Q: What does ML-r²SCAN give for the (102) surface of AgMg2TbS4 in I-42m?
A: The adsorption energy of H by r2SCAN is 1.0 eV.

Task: estimate the ML-RPBE result for the (10-11) surface of Pb3As2 in R-3m.
Answer: adsorption energy of C by RPBE 4.4 eV

Q: What does an ML model of the study of adsorption in HSE06 (starting from r²SCAN's structures) give for the (001) facet of InRu2Th2 in Immm?
A: The adsorption energy of H by HSE06 is -0.5 eV.

Task: estimate the ML-RPBE result for the (111) facet of FeLaGeN in P4/nmm.
Answer: adsorption energy of N by RPBE 0.1 eV

Task: estimate the ML-RPBE result for the (311) facet of AgCa4Y in F-43m.
Answer: adsorption energy of O by RPBE -3.3 eV

Q: What does an ML model of the study of adsorption in HSE06 (starting from r²SCAN's structures) give for the (11-20) facet of BiAu2Ag3 in P-3m1?
A: The adsorption energy of CO by HSE06 is -0.3 eV.

Task: estimate the ML model of the study of adsorption in HSE06 (starting from r²SCAN+rVV10's structures) result for the (110) surface of CuPt3O4 in Cmmm.
Answer: adsorption energy of H by HSE06 -1.2 eV

Task: estimate the ML-RPBE result for the (100) surface of Fe3GeC in Cmcm.
Answer: adsorption energy of H by RPBE -0.3 eV

Task: estimate the ML-RPBE result for the (131) surface of LuNiCu2 in Cmmm.
Answer: adsorption energy of S by RPBE -2.3 eV

Q: What does ML-r²SCAN give for the (001) facet of MoW2Hf3B4 in Amm2?
A: The adsorption energy of OH by r2SCAN is -2.4 eV.

Q: What does an ML model of the study of adsorption in HSE06+D4 (starting from r²SCAN's structures) give for the (010) facet of AlNdSrO4 in Cmcm?
A: The adsorption energy of O by HSE06+D4 is 2.5 eV.

Task: estimate the ML model of the study of adsorption in HSE06 (starting from r²SCAN's structures) result for the (10-1) facet of RuLa4Se2S in P2/m.
Answer: adsorption energy of H by HSE06 -0.8 eV

Q: What does ML-r²SCAN give for the (120) facet of Al2OsMo2 in Pnnm?
A: The adsorption energy of N by r2SCAN is -1.5 eV.

Q: What does ML-RPBE give for the (100) surface of Ce3Ni2B2N3 in I4/mmm?
A: The adsorption energy of CO by RPBE is -1.5 eV.

Task: estimate the ML-RPBE result for the (110) surface of LaMgTi2Si5Ir2 in P4/m.
Answer: adsorption energy of S by RPBE -2.1 eV

Q: What does ML-RPBE give for the (211) facet of CuBiTeO6 in Fm-3m?
A: The adsorption energy of N by RPBE is 2.1 eV.

Task: estimate the ML model of the study of adsorption in HSE06 (starting from r²SCAN's structures) result for the (001) surface of ZrNiCo4 in Pmma.
Answer: adsorption energy of H by HSE06 -0.9 eV

Q: What does an ML model of the study of adsorption in HSE06+D4 (starting from r²SCAN+rVV10's structures) give for the (20-3) surface of Pb7Bi4Se13 in C2/m?
A: The adsorption energy of CO by HSE06+D4 is -0.2 eV.

Task: estimate the ML-RPBE result for the (111) facet of elemental rhodium.
Answer: adsorption energy of H by RPBE -0.4 eV

Task: estimate the ML-RPBE result for the (10-12) surface of BaW3N6 in P63/mcm.
Answer: adsorption energy of Cl by RPBE -0.9 eV

Task: estimate the ML-RPBE result for the (001) facet of MnCaP2 in P4/nmm.
Answer: adsorption energy of H by RPBE -0.1 eV

Q: What does ML-r²SCAN give for the (101) facet of SnCu2Te3 in Imm2?
A: The adsorption energy of CH3 by r2SCAN is 0.5 eV.

Task: estimate the ML-RPBE result for the (11-20) facet of LiNbO3-type magnesium metastannate.
Answer: adsorption energy of H by RPBE -0.7 eV

Q: What does ML-r²SCAN give for the (11-21) surface of Zr3BeB5 in P-62m?
A: The adsorption energy of H by r2SCAN is -1.1 eV.